Machine-learning estimates, not calculations

Crystal; Functional; Remark; Result
film of orthorhombic Pd7Se4(110) on tetragonal Sr2ZnN2(110); surrogate r2SCAN+rVV10; this method failed a lab check: work of separation; separation work 1.59 J/m^2
film of MoSi2-type TaNi2(110) on hexagonal BN(0001); surrogate r2SCAN+rVV10; this method failed a lab check: work of separation; separation work 0.68 J/m^2
R-3m B6As(01-12) on F-43m SiC(111)B; surrogate r2SCAN+rVV10; -; separation work 4.69 J/m^2
film of fcc Al(110) on cubic AcH2(110); surrogate r2SCAN+rVV10; -; separation work 1.05 J/m^2
Ti(0001) coating on caesium chloride-type RuSi(110); surrogate r2SCAN+rVV10; this method has passed no lab check, and failed one on pairs that react; ideal work of separation (W_sep) 4.54 J/m^2
Fm-3m HoN(100) on P-3m1 La2O2S(0001); surrogate r2SCAN+rVV10; -; separation work 1.01 J/m^2
P63/mmc WSe2(0001) on P63/mmc K3As(0001); surrogate r2SCAN+rVV10; -; separation work 0.42 J/m^2
film of cubic AcH2(110) on monoclinic Ga2O3(100); surrogate r2SCAN+rVV10; this method failed a lab check: work of separation; separation work 1.16 J/m^2